Predictions of a model fitted to DFT for real and hypothetical materials (not first-principles results):

When amorphous Si49Al47Y4 oxynitride with 23% N is calculated with an ML model of a learned potential, the volumetric mass density is 2.84 g cm⁻³.
When silicon magnesium oxynitride glass (Mg/(Si+Mg) = 0.17, N/(N+O) = 0.32) is calculated with an ML model of a learned potential, the volumetric mass density is 2.62 g cm⁻³.
We ran an ML model of a learned potential on Si0.43Al0.26Ta0.22Ti0.09O1.98 glass and found that its volumetric mass density is 3.51 g cm⁻³.
When Mg0.53Si0.39Sr0.08O1.39 glass is calculated with an ML model of a learned potential, the volumetric mass density is 2.92 g cm⁻³.
We ran an ML model of a learned potential on Te0.48Se0.23As0.2Ge0.09 glass and found that its volumetric mass density is 5.00 g cm⁻³.
We ran an ML model of a learned potential on Se0.78Ge0.1Sb0.07Ga0.05 glass and found that its volumetric mass density is 4.35 g cm⁻³.
When S0.81Sb0.1Si0.09 glass is calculated with an ML model of a learned potential, the volumetric mass density is 2.38 g cm⁻³.
We ran an ML model of a learned potential on Se0.61Te0.27Si0.12 glass and found that its volumetric mass density is 4.30 g cm⁻³.
When amorphous Al51Se38Sr11 oxynitride with 15% N is calculated with an ML model of a learned potential, the volumetric mass density is 3.60 g cm⁻³.
When amorphous Al39La28Se22Sc11 oxide is calculated with an ML model of a learned potential, the volumetric mass density is 4.40 g cm⁻³.
We ran an ML model of a learned potential on Si0.64Al0.29Ta0.07O1.89 glass and found that its volumetric mass density is 2.68 g cm⁻³.
When silicon lanthanum magnesium oxynitride glass (La/(Si+La+Mg) = 0.29, Mg/(Si+La+Mg) = 0.14, N/(N+O) = 0.34) is calculated with an ML model of a learned potential, the volumetric mass density is 4.10 g cm⁻³.